Surrogate-model predictions

Formula & Functional & Remark & Interfacial work of separation [J/m²] \\
\hline
Fd-3m ScNi2(111) on P-4m2 AlInAs2(100) [zincblende (110)] & ML-estimated r2SCAN+rVV10 & this method failed a lab check: work of separation & 2.3 \\
TiTc(111)/ZrSe₂(0001) interface & ML-estimated r2SCAN+rVV10 & this method failed a lab check: work of separation & 1.77 \\
interface between Cu(001) and TiAl-terminated Ti₃AlC(111) & ML-estimated r2SCAN+rVV10 & this method has passed no lab check, and failed one on pairs that react & 3.79 \\
P-3m1 CaCd2Sb2(0001) on I-42d CaGeN2(110) & ML-estimated r2SCAN+rVV10 & - & 0.89 \\
Fm-3m RbCl(100) on Fm-3m RbI(100) & ML-estimated r2SCAN+rVV10 & - & 0.17 \\
Ni₃N(0001)/Cd(0001) interface & ML-estimated r2SCAN+rVV10 & - & 2.69 \\
AgAlS₂(101)/PdSe₂(001) interface & ML-estimated r2SCAN+rVV10 & - & 0.38 \\
PbTe(111)/TiO₂(101) (P4₂/mnm) interface & ML-estimated r2SCAN+rVV10 & - & 0.37 \\
ZrTe₂(0001)/Li₂Te(111) interface & ML-estimated r2SCAN+rVV10 & this method failed a lab check: work of separation & 0.32 \\
In(101)/cubic CuI(110) interface & ML-estimated r2SCAN+rVV10 & this method failed a lab check: work of separation & 0.49 \\
Fm-3m ScS(100) on Fm-3m Co2FeAl(100) & ML-estimated r2SCAN+rVV10 & - & 2.26 \\
F-43m NiMnSb(100) on Pm-3m ThRh3(110) & ML-estimated r2SCAN+rVV10 & - & 4.13 \\